{"formula": "ScSn2/Ga2AsP(001)", "xc": "ML-r2SCAN with HSE06 band edges", "remark": "this method failed a lab check", "Φ_Bn [eV]": 0.72}
{"formula": "Zr2Ag/4H-SiC(0001)", "xc": "ML-r2SCAN with HSE06 band edges", "remark": "this method failed a lab check", "Φ_Bn [eV]": 1.27}
{"formula": "HfB2/AlN(0001)", "xc": "ML-r2SCAN with HSE06 band edges", "remark": "this method failed a lab check", "Φ_Bn [eV]": 3.40}
{"formula": "Fe3Pt/N-terminated diamond(001)", "xc": "ML-r2SCAN with HSE06 band edges", "remark": "this method failed a lab check", "Φ_Bn [eV]": 3.17}
{"formula": "Zr5Ge3 on ZnO(0001)", "xc": "ML-r2SCAN with HSE06 band edges", "remark": "this method failed a lab check", "Φ_Bn [eV]": -0.77}
{"formula": "PdSn/6H-SiC(0001)", "xc": "ML-r2SCAN with HSE06 band edges", "remark": "this method failed a lab check", "Φ_Bn [eV]": 1.29}
{"formula": "Mo8P5/AlN(10-10)", "xc": "ML-r2SCAN with HSE06 band edges", "remark": "this method failed a lab check", "Φ_Bn [eV]": 2.40}
{"formula": "Ni3Ge/O-terminated diamond(001)", "xc": "ML-r2SCAN with HSE06 band edges", "remark": "this method failed a lab check", "Φ_Bn [eV]": 3.16}